## Sr2YTbSe5 (Cmc21)
ML-GW (G0W0 from r2SCAN) results
remark: 4f levels left out
predicted band gap E<sub>g</sub>: 2.73 eV

## Co(NH<sub>3</sub>)<sub>6</sub>(SCN)F<sub>2</sub> (C2/m)
ML-HSE06 hybrid DFT results
predicted band gap E<sub>g</sub>: 4.48 eV

## Ga26Ni7Sb6TeS38 (Pmm2)
ML-G0W0 with spin-orbit coupling results
predicted band gap E<sub>g</sub>: 1.08 eV

## Rb2Ga2Cu3 (C2/m)
ML-HSE06 hybrid DFT results
predicted band gap E<sub>g</sub>: 0.00 eV

## AuS<sub>3</sub>SnTl (C2/m)
ML-HSEsol results
predicted band gap E<sub>g</sub>: 1.51 eV

## Br<sub>9</sub>K<sub>4</sub>Rb<sub>3</sub> (C2/c)
ML-HSE06 hybrid DFT results
predicted band gap E<sub>g</sub>: 3.68 eV

## CaNp<sub>3</sub>O<sub>12</sub>Rb<sub>4</sub> (Im-3m)
ML-HSE06 hybrid DFT results
predicted band gap E<sub>g</sub>: 3.57 eV

## HgS<sub>4</sub>Y<sub>2</sub> (I-4m2)
ML-GW (G0W0 from r2SCAN) results
predicted band gap E<sub>g</sub>: 1.90 eV

## CaCl<sub>5</sub>K<sub>3</sub> (I4/mcm)
ML-HSE06 hybrid DFT results
predicted band gap E<sub>g</sub>: 6.24 eV

## PaS<sub>8</sub>Tl<sub>3</sub>Y<sub>3</sub> (R-3m)
ML-HSE06 hybrid DFT results
predicted band gap E<sub>g</sub>: 1.83 eV

## Ba<sub>4</sub>SnTe<sub>5</sub> (I4/mmm)
ML-HSE06 hybrid DFT results
predicted band gap E<sub>g</sub>: 1.27 eV

## Ga<sub>15</sub>MnPd<sub>11</sub>Sc<sub>12</sub>Zn<sub>6</sub> (P3m1)
ML-HSE06 hybrid DFT results
predicted band gap E<sub>g</sub>: 0.00 eV

## CsPbBr2Cl (Cmcm)
ML-HSE06 hybrid DFT results
predicted band gap E<sub>g</sub>: 3.80 eV

## La<sub>5</sub>Nb<sub>3</sub>O<sub>15</sub> (Pnc2)
ML-HSE06+D3 results
predicted band gap E<sub>g</sub>: 4.21 eV

## boron phosphide (BP) (Pbam)
ML-HSE06+D3 results
predicted band gap E<sub>g</sub>: 1.64 eV

## LaPdTe<sub>3</sub> (Cmcm)
ML-HSE06 hybrid DFT results
predicted band gap E<sub>g</sub>: 0.00 eV

## KV2O4 (Pmc21)
ML-HSE06 hybrid DFT results
predicted band gap E<sub>g</sub>: 1.55 eV

## CsF<sub>6</sub>FeZn (Imma)
ML-HSE06 hybrid DFT results
predicted band gap E<sub>g</sub>: 4.21 eV

## Ba2Ca2Ta5BiPbO15 (C2)
ML-HSE06 hybrid DFT results
predicted band gap E<sub>g</sub>: 0.88 eV

## Au<sub>4</sub>TiZn<sub>3</sub> (P4/mmm)
ML-HSE06 hybrid DFT results
predicted band gap E<sub>g</sub>: 0.00 eV

## MgS<sub>3</sub>Zn<sub>2</sub> (Cc)
ML-GW (G0W0 from r2SCAN) results
predicted band gap E<sub>g</sub>: 4.26 eV

## Cs2USe3 (C2/m)
ML-G0W0 with spin-orbit coupling results
predicted band gap E<sub>g</sub>: 1.98 eV

## Mn<sub>2</sub>RhV<sub>3</sub>Y<sub>6</sub> (P-4m2)
ML-HSE06 hybrid DFT results
predicted band gap E<sub>g</sub>: 0.00 eV

## RbKLi2Te2 (I-4)
ML-HSE06 hybrid DFT results
predicted band gap E<sub>g</sub>: 3.23 eV